Values estimated by a neural network for real and hypothetical materials (not simulated directly)

According to ML-r²SCAN+rVV10, Ag<sub>2</sub>OsTe<sub>3</sub> [#1] has a total DOS at the Fermi energy of 0.204 per eV per atom.
According to ML-DFT-r2SCAN, Sn<sub>20</sub>Te<sub>7</sub> [#148] has a total DOS at the Fermi energy of 0.186 per eV per atom.
At the ML-DFT-r2SCAN level, ZnZr<sub>6</sub>N<sub>3</sub> [#11] shows a total DOS at the Fermi energy of 0.489 per eV per atom.
At the ML-r²SCAN+rVV10 level, Ba<sub>3</sub>CaBe<sub>2</sub> [#99] shows a total DOS at the Fermi energy of 0.79 per eV per atom.
According to ML-DFT-r2SCAN, Ca<sub>2</sub>YP<sub>2</sub> [#164] has a total DOS at the Fermi energy of 0.320 per eV per atom.
At the ML-DFT-r2SCAN level, Ba<sub>16</sub>Sn<sub>4</sub>SbAs [#69] shows a total DOS at the Fermi energy of 0.350 per eV per atom.
According to ML-DFT-r2SCAN, Sr<sub>8</sub>Mg<sub>3</sub>Au<sub>2</sub> [#65] has a total DOS at the Fermi energy of 0.88 per eV per atom.
At the ML-DFT-r2SCAN level, NiAg<sub>3</sub>Ga<sub>4</sub>Al<sub>4</sub> [#139] shows a total DOS at the Fermi energy of 0.299 per eV per atom.